Surrogate-model predictions

{"compound": "α-Al2O3", "system": "Ga on Al's site next to Li on Al's site", "method": "ML-predicted HSE06", "remark": "shallow levels aren't counted", "-1/-2 ionization level above the VBM [eV]": 1.5}
{"compound": "β-Si3N4", "system": "nearest-neighbor pair of Ge at a Si site and Ca in place of one Si atom", "method": "ML-HSE06", "remark": "shallow levels aren't counted", "-2/-4 level relative to the VBM [eV]": 5.38}
{"compound": "Ru", "space_group": "P63/mmc", "system": "vacancy-mediated I diffusion, hcp, on Ru's site, paired with a vacancy of Ru", "method": "ML-r2SCAN", "long-range migration barrier [eV]": 2.34}
{"compound": "In0.5Ga0.5As, with In and Ga in alternate (001) planes (the real alloy is mostly random)", "system": "Ta_In-Li_i complex", "method": "surrogate HSE06", "complex binding energy with E_F at the conduction band's bottom [eV]": 0.13}
{"compound": "Ga1 P1", "system": "complex of an interstitial vanadium atom and a C substitutional on P", "method": "ML-HSE", "pairing energy (energy cost of separating the pair) for n-type limit, EF = Ec [eV]": 0.31}
{"compound": "monoclinic HfO2", "system": "Li on Hf's site next to a vacancy of O", "method": "ML-estimated HSE06", "remark": "shallow levels aren't counted", "transition level above valence band (-2/-3) [eV]": 5.26}
{"compound": "zinc-blende SiGe", "space_group": "F-43m", "system": "vanadium (V, which isn't a vacancy) on Ge's site next to a vacancy of Ge, an ordered alloy", "method": "ML-estimated hybrid DFT (HSE06)", "pairing energy for vanadium_Ge (q = +1) + V_Ge (q = 0) → (vanadium_Ge–V_Ge) (q = +1) (isolated defects minus complex) [eV]": 0.39}
{"compound": "Si", "space_group": "Fd-3m", "system": "interstitial titanium diffusion, diamond-cubic, charge +2", "method": "ML-estimated r2SCAN", "long-range migration barrier [eV]": 1.58}
{"compound": "bixbyite In2O3", "space_group": "Ia-3", "system": "nearest-neighbour pair of substitutional Be on the In site and substitutional Na on the In site", "method": "ML-estimated HSE06", "remark": "shallow levels aren't counted", "E(-2/-3) − E_VBM [eV]": 2.22}
{"compound": "anatase TiO2", "system": "interstitial Ge atoms with charge +2", "method": "ML-predicted r2SCAN", "migration barrier [eV]": 1.17}
{"compound": "wurtzite AlN", "system": "S_N–V_N pair with charge 0", "method": "surrogate r2SCAN", "migration barrier [eV]": 5.17}
{"compound": "3C-SiC", "system": "B on Si's site next to interstitial Cl", "method": "ML-estimated HSE06", "binding energy (Fermi level at the valence band's top) [eV]": 1.73}
{"compound": "SrTiO3", "system": "interstitial H [-1], tetragonal", "method": "estimated r2SCAN", "migration barrier [eV]": 0.89}
{"compound": "HfZrO4", "space_group": "Pc", "system": "C on Zr's site next to interstitial H, an ordered alloy", "method": "estimated HSE06", "binding energy (positive if they attract) (Fermi level at the host's own trapped hole's level) [eV]": 0.45}
{"compound": "bixbyite Y2O3", "system": "Zr substituting for Y beside Zn replacing an Y atom", "method": "ML-HSE06", "remark": "shallow levels aren't counted", "-2/-3 thermodynamic level (from VBM) [eV]": 5.6}
{"compound": "zinc-blende GaAs", "system": "vacancy left by a missing Ga atom next to Li occupying one Ga site", "method": "ML-estimated HSE06", "remark": "shallow levels aren't counted", "E(-1/-2) − E_VBM [eV]": 0.66}
{"compound": "α-quartz SiO2", "system": "F atom occupying an O site next to Y on the Si site", "method": "ML-HSE06", "neutral binding energy [eV]": 6.33}
{"compound": "ZrO2", "space_group": "P42/nmc", "system": "Ag migration by the interstitial mechanism, tetragonal, charge +1", "method": "ML-predicted HSE06", "hopping barrier for long-range diffusion [eV]": 1.61}
{"compound": "ZnTe", "space_group": "F-43m", "system": "S atom at an interstitial site with charge +2, zinc-blende", "method": "surrogate HSE06", "migration enthalpy [eV]": 1.05}
{"compound": "BeO", "system": "S_O-V_O pair carrying total charge +2, wurtzite", "method": "ML-predicted HSE06", "activation energy for migration [eV]": 2.65}
{"compound": "rock-salt MgO", "system": "K occupying one Mg site next to the F-on-O substitution", "method": "ML-estimated HSE06", "remark": "shallow levels aren't counted", "distance of the +1/0 level below the conduction band [eV]": 6.15}
{"compound": "diamond-cubic Ge", "space_group": "Fd-3m", "system": "nearest-neighbor pair of interstitial Mn and Mg at a Ge site", "method": "ML-HSE06", "pair binding energy (Mg_Ge(-2) + Mn_i(+2) → Mg_Ge–Mn_i(0)) [eV]": 1.52}
{"compound": "wurtzite GaN", "space_group": "P63mc", "system": "Cd atom occupying a Ga site beside Ag in place of one Ga atom", "method": "ML-predicted HSE06", "energy released by the reaction Ag_Ga(-2) + Cd_Ga(-1) → Ag_Ga–Cd_Ga(-3) [eV]": -0.92}
{"compound": "wurtzite ZnO", "system": "La on Zn's site next to Lu on Zn's site", "method": "estimated HSE06", "neutral complex dissociation energy [eV]": -0.38}
{"compound": "beta-Ga2O3", "space_group": "C2/m", "system": "nearest-neighbour pair of a single P atom replacing O and an interstitial H atom", "method": "ML-estimated HSE06", "remark": "shallow levels aren't counted", "+2/0 level, VBM-referenced [eV]": 2.06}
{"compound": "SnO2", "space_group": "P42/mnm", "system": "Si(i) carrying total charge +2, rutile", "method": "estimated r2SCAN", "kinetic barrier to long-range diffusion [eV]": 1.13}
{"compound": "alpha-quartz GeO2", "system": "complex of W replacing a Ge atom and a H interstitial", "method": "ML-estimated HSE06", "remark": "shallow levels aren't counted", "ε(+1/-1) referenced to the valence band edge [eV]": 4.6}